{"formula": "Zn0.125Mg0.875S0.8125Te0.1875–AlAs heterointerface, (001) orientation, at the in-plane lattice constant of GaAs", "xc": "ML-HSE06+SOC", "remark": "this method failed a lab check", "hole barrier from the first layer into the second [eV]": -0.96}
{"formula": "ZnSe–InxGa1−xP (x = 0.5) heterointerface, (001) orientation, at the in-plane lattice constant of In0.1875Ga0.8125P", "xc": "ML-HSE06+SOC", "remark": "this method failed a lab check", "hole barrier from the first layer into the second [eV]": -0.40}
{"formula": "GaAs0.1875P0.8125/Ge0.9375Sn0.0625 on Si(110)", "xc": "ML-HSE06+SOC", "remark": "this method failed a lab check", "hole barrier from the first layer into the second [eV]": -1.28}
{"formula": "Si0.03125Ge0.875Sn0.09375–Si1−xGex (x = 0.125) heterointerface, (001) orientation, at the in-plane lattice constant of Si0.5Ge0.5", "xc": "ML-HSE06+SOC", "remark": "this method failed a lab check", "hole barrier from the first layer into the second [eV]": 0.90}
{"formula": "Al0.0625Ga0.9375As0.0625Sb0.9375–AlAs0.25P0.3125Sb0.4375 heterointerface, (110) orientation, at the in-plane lattice constant of GaSb", "xc": "ML-HSE06+SOC", "remark": "this method failed a lab check", "hole barrier from the first layer into the second [eV]": 0.59}
{"formula": "InAs1−xPx (x = 0.375)–Si1−xGex (x = 0.875) heterointerface, (001) orientation, at the in-plane lattice constant of GaP", "xc": "ML-HSE06+SOC", "remark": "this method failed a lab check", "hole barrier from the first layer into the second [eV]": -0.32}
{"formula": "InxGa1−xSb (x = 0.0625)–In0.375Al0.5Ga0.125Sb heterointerface, (001) orientation, at the in-plane lattice constant of In0.125Al0.875Sb", "xc": "ML-HSE06+SOC", "remark": "this method failed a lab check", "hole barrier from the first layer into the second [eV]": 0.22}
{"formula": "Si1−xGex (x = 0.875)–Si1−xGex (x = 0.28125) heterointerface, (001) orientation, at the in-plane lattice constant of Si0.375Ge0.625", "xc": "ML-HSE06+SOC", "remark": "this method failed a lab check", "hole barrier from the first layer into the second [eV]": 0.46}
{"formula": "In0.8125Ga0.1875As0.6875P0.3125–In0.1875Al0.0625Ga0.75Sb heterointerface, (001) orientation, at the in-plane lattice constant of InAs0.125Sb0.875", "xc": "ML-HSE06+SOC", "remark": "this method failed a lab check", "hole barrier from the first layer into the second [eV]": -0.32}
{"formula": "Si0.0625Ge0.9375/Hg0.1875Cd0.8125S on InSb(001)", "xc": "ML-HSE06+SOC", "remark": "this method failed a lab check", "hole barrier from the first layer into the second [eV]": 1.49}
{"formula": "AlAs/Zn0.1875Mg0.8125S on AlP(001)", "xc": "ML-HSE06+SOC", "remark": "this method failed a lab check", "hole barrier from the first layer into the second [eV]": 2.11}
{"formula": "In0.4375Ga0.5625As/In0.1875Ga0.8125As0.9375Sb0.0625 on InP(110)", "xc": "ML-HSE06+SOC", "remark": "this method failed a lab check", "hole barrier from the first layer into the second [eV]": -0.13}
{"formula": "InSb–In0.8125Al0.1875As0.9375P0.0625 heterointerface, (001) orientation, at the in-plane lattice constant of In0.25Al0.75As", "xc": "ML-HSE06+SOC", "remark": "this method failed a lab check", "hole barrier from the first layer into the second [eV]": 1.28}
{"formula": "Si1−xGex (x = 0.03125)–InxGa1−xAs (x = 0.4375) heterointerface, (110) orientation, at the in-plane lattice constant of GaAs", "xc": "ML-HSE06+SOC", "remark": "this method failed a lab check", "hole barrier from the first layer into the second [eV]": -0.26}
{"formula": "Ge1−xSnx (x = 0.03125)–GaAs heterointerface, (001) orientation, at the in-plane lattice constant of Si0.25Ge0.75", "xc": "ML-HSE06+SOC", "remark": "this method failed a lab check", "hole barrier from the first layer into the second [eV]": 0.66}
{"formula": "InxGa1−xAs (x = 0.3125)–InAs heterointerface, (001) orientation, at the in-plane lattice constant of InP", "xc": "ML-HSE06+SOC", "remark": "this method failed a lab check", "hole barrier from the first layer into the second [eV]": -0.07}
{"formula": "AlAs1−xSbx (x = 0.25)–AlAs1−xSbx (x = 0.0625) heterointerface, (001) orientation, at the in-plane lattice constant of InP", "xc": "ML-HSE06+SOC", "remark": "this method failed a lab check", "hole barrier from the first layer into the second [eV]": 0.15}
{"formula": "InxGa1−xP (x = 0.25)–InAs heterointerface, (001) orientation, at the in-plane lattice constant of InP", "xc": "ML-HSE06+SOC", "remark": "this method failed a lab check", "hole barrier from the first layer into the second [eV]": -0.29}
{"formula": "In0.375Al0.4375Ga0.1875As0.3125Sb0.6875–AlAs1−xSbx (x = 0.875) heterointerface, (110) orientation, at the in-plane lattice constant of GaSb", "xc": "ML-HSE06+SOC", "remark": "this method failed a lab check", "hole barrier from the first layer into the second [eV]": 0.18}
{"formula": "In0.375Ga0.625As0.75P0.25–Al0.375Ga0.625As0.9375P0.0625 heterointerface, (001) orientation, at the in-plane lattice constant of InP", "xc": "ML-HSE06+SOC", "remark": "this method failed a lab check", "hole barrier from the first layer into the second [eV]": 0.04}
{"formula": "InxAl1−xSb (x = 0.8125)–InxAl1−xSb (x = 0.875) heterointerface, (110) orientation, at the in-plane lattice constant of In0.375Al0.625Sb", "xc": "ML-HSE06+SOC", "remark": "this method failed a lab check", "hole barrier from the first layer into the second [eV]": -0.04}
{"formula": "In0.5Al0.5As0.5Sb0.5–In0.8125Al0.1875As0.9375Sb0.0625 heterointerface, (001) orientation, at the in-plane lattice constant of InAs", "xc": "ML-HSE06+SOC", "remark": "this method failed a lab check", "hole barrier from the first layer into the second [eV]": 0.14}
{"formula": "In0.1875Ga0.8125P/Al0.875Ga0.125As0.5625P0.4375 on In0.5625Ga0.4375P(001)", "xc": "ML-HSE06+SOC", "remark": "this method failed a lab check", "hole barrier from the first layer into the second [eV]": 0.27}
{"formula": "InxGa1−xAs (x = 0.4375)–InxAl1−xAs (x = 0.75) heterointerface, (001) orientation, at the in-plane lattice constant of In0.25Al0.75As", "xc": "ML-HSE06+SOC", "remark": "this method failed a lab check", "hole barrier from the first layer into the second [eV]": 0.02}
{"formula": "Ge–AlP heterointerface, (001) orientation, at the in-plane lattice constant of GaAs", "xc": "ML-HSE06+SOC", "remark": "this method failed a lab check", "hole barrier from the first layer into the second [eV]": 1.54}
{"formula": "GaAs0.875P0.125/Hg0.4375Zn0.5625S0.875Se0.0625Te0.0625 on AlAs0.25P0.75(001)", "xc": "ML-HSE06+SOC", "remark": "this method failed a lab check", "hole barrier from the first layer into the second [eV]": 0.75}
{"formula": "GaAs0.0625Sb0.9375/InSb on In0.8125Ga0.1875As0.3125P0.6875(001)", "xc": "ML-HSE06+SOC", "remark": "this method failed a lab check", "hole barrier from the first layer into the second [eV]": -0.35}
{"formula": "In0.6875Ga0.3125As/Al0.875Ga0.125As0.8125P0.1875 on In0.8125Ga0.1875P(001)", "xc": "ML-HSE06+SOC", "remark": "this method failed a lab check", "hole barrier from the first layer into the second [eV]": 0.54}
{"formula": "Mg0.125Zn0.875O/Cd0.0625Zn0.9375O on ZnO(10−10)", "xc": "ML-HSE06+SOC", "remark": "this method failed a lab check", "hole barrier from the first layer into the second [eV]": -0.13}
{"formula": "InAs1−xSbx (x = 0.125)–InxGa1−xSb (x = 0.375) heterointerface, (001) orientation, at the in-plane lattice constant of InAs0.375P0.625", "xc": "ML-HSE06+SOC", "remark": "this method failed a lab check", "hole barrier from the first layer into the second [eV]": -0.63}
{"formula": "GaAs1−xSbx (x = 0.3125)–In0.125Al0.75Ga0.125P0.8125Sb0.1875 heterointerface, (001) orientation, at the in-plane lattice constant of GaAs", "xc": "ML-HSE06+SOC", "remark": "this method failed a lab check", "hole barrier from the first layer into the second [eV]": 0.88}
{"formula": "AlxGa1−xSb (x = 0.875)–AlxGa1−xSb (x = 0.1875) heterointerface, (001) orientation, at the in-plane lattice constant of GaSb", "xc": "ML-HSE06+SOC", "remark": "this method failed a lab check", "hole barrier from the first layer into the second [eV]": -0.31}